Estimates for ideal, clean interfaces

Calculations on TaN(11-20) [P-6m2]/Er2O2Se(0001) [P-3m1] with ML-estimated r2SCAN+rVV10 (remark: this method failed a lab check: work of separation) yield an ideal work of separation (W_sep) of 2.3 J/m^2.
Calculations on TiB2(0001) [P6/mmm]/ZrGe(110) [Pnma] with ML-estimated r2SCAN+rVV10 yield an ideal work of separation (W_sep) of 3.46 J/m^2.
Calculations on Pnma TiSi(001) on P-3m1 SrMg2N2(0001) with ML-estimated r2SCAN+rVV10 (remark: this method failed a lab check: work of separation) yield an ideal work of separation (W_sep) of 2.46 J/m^2.
With ML-estimated r2SCAN+rVV10, we obtain for SrGa4(103) [I4/mmm]/IrSi(011) [Pnma] an ideal work of separation (W_sep) of 2.26 J/m^2.
Calculations on Zr5Ge3(0001) [P63/mcm]/Fe2B(101) [I4/mcm] with ML-estimated r2SCAN+rVV10 yield an ideal work of separation (W_sep) of 3.37 J/m^2.
With ML-estimated r2SCAN+rVV10, we obtain for Ti3AlC(110) [Pm-3m]/Na(110) [Im-3m] an ideal work of separation (W_sep) of 1.35 J/m^2.
Calculations on I4/m Ti5Se4(100) on R3m Sb2TeSe2(0001) with ML-estimated r2SCAN+rVV10 (remark: this method failed a lab check: work of separation) yield an ideal work of separation (W_sep) of 0.33 J/m^2.
Calculations on Pm-3m RuAl(110) on Im-3m Li(110) with ML-estimated r2SCAN+rVV10 yield an ideal work of separation (W_sep) of 2.31 J/m^2.
Calculations on CuI(110) [F-43m]/PbTi3O7(100) [P21/m] with ML-estimated r2SCAN+rVV10 yield an ideal work of separation (W_sep) of 0.33 J/m^2.
Calculations on Cmcm TlI(001) on I-42d ZnGeAs2(110) with ML-estimated r2SCAN+rVV10 yield an ideal work of separation (W_sep) of 0.41 J/m^2.
With ML-estimated r2SCAN+rVV10, we obtain for P-3m1 Ni2In3(10-10) on P63/mmc Hf(0001) an ideal work of separation (W_sep) of 3.71 J/m^2.
With ML-estimated r2SCAN+rVV10, we obtain for Pm-3m YAg(111) on Im-3m Nb(100) an ideal work of separation (W_sep) of 2.7 J/m^2.
Calculations on P63mc CdBr2(0001) on C2/m MnPS3(001) with ML-estimated r2SCAN+rVV10 yield an ideal work of separation (W_sep) of 0.2 J/m^2.
Calculations on PrB6(111) [Pm-3m]/Ni2In3(10-10) [P-3m1] with ML-estimated r2SCAN+rVV10 yield an ideal work of separation (W_sep) of 1.85 J/m^2.
Calculations on Nb3Pt(100) [Pm-3n]/C(100) [Fd-3m] with ML-estimated r2SCAN+rVV10 (remark: this method failed a lab check: work of separation) yield an ideal work of separation (W_sep) of 5.19 J/m^2.
With ML-estimated r2SCAN+rVV10, we obtain for IrO2(100) [P42/mnm]/BaSiO3(001) [P212121] (remark: this method failed a lab check: work of separation) an ideal work of separation (W_sep) of 1.33 J/m^2.
Calculations on I41md NbP(001) on Fm-3m TiC(100) with ML-estimated r2SCAN+rVV10 yield an ideal work of separation (W_sep) of 3.19 J/m^2.
With ML-estimated r2SCAN+rVV10, we obtain for NbC(100) [Fm-3m]/Tb(0001) [P63/mmc] an ideal work of separation (W_sep) of 2.86 J/m^2.
With ML-estimated r2SCAN+rVV10, we obtain for TiSe2(0001) [P-3m1]/B6P(0001) [R-3m] (remark: this method failed a lab check: work of separation) an ideal work of separation (W_sep) of 1.36 J/m^2.
Calculations on BAs(111)A [F-43m]/WSe2(0001) [P63/mmc] with ML-estimated r2SCAN+rVV10 yield an ideal work of separation (W_sep) of 0.36 J/m^2.
With ML-estimated r2SCAN+rVV10, we obtain for Pm-3m Sr3BiN(110) on I4/mmm Na2HgO2(001) an ideal work of separation (W_sep) of 0.68 J/m^2.
With ML-estimated r2SCAN+rVV10, we obtain for ErMg(110) [Pm-3m]/NaCl(100) [Fm-3m] (remark: this method failed a lab check: work of separation) an ideal work of separation (W_sep) of 0.36 J/m^2.
Calculations on HfN(100) [Fm-3m]/Gd2BiO2(001) [I4/mmm] with ML-estimated r2SCAN+rVV10 yield an ideal work of separation (W_sep) of 1.94 J/m^2.
With ML-estimated r2SCAN+rVV10, we obtain for PdCu3(111) [Pm-3m]/Cu(110) [Fm-3m] an ideal work of separation (W_sep) of 3.15 J/m^2.